Estimates from a network trained on simulations for known or invented materials (not simulated directly).

- CaF12P3TiW (Cc): ML-r2SCAN+U universal anisotropy 2.54
- ordered In2Se0.5S2.5(11-2) (C2/m): ML-r2SCAN+rVV10 directionally averaged tensile surface stress 0.29 N/m
- Mg2Al4Co3Pb4O20 (P-1): ML-r2SCAN+U shifted to the HSE06 gap 589 nm birefringence 0.243
- La2Pd3SnSr (R-3m): ML-r2SCAN Poisson ratio (ν) 0.350
- CrNbTe4 (P2/m): ML-r2SCAN+rVV10 D(EF) 0.257 per eV per atom
- C7H6Te4S (P21/c): ML-r2SCAN+rVV10 cell volume per atom 15.8 Å³ per atom
- MgSnN2 (magnesium tin nitride) (Pna2_1): ML-r2SCAN density-of-states mass of conduction electrons 0.184 m0
- C3Ta5W (P3m1): ML-r2SCAN resistivity scaling figure of merit ρλ for the best axis 17.7 ×10⁻¹⁶ Ω m²
- Fe4RhSn (R3m): ML-r2SCAN density 8.98 g/cm3
- Ca2Cu2S5Ti (C2/m), calculated at 300 K: ML-r2SCAN 90% thermal conductivity accumulation frequency 159 cm⁻¹
- HgI4Li2 (I-42m): ML-r2SCAN+rVV10 gap to the next-higher conduction band 2.31 eV
- FeS2O6 (ferrous dithionate) (P-1): ML-r2SCAN+U phonon free energy Fph(100 K) 86.6 meV atom⁻¹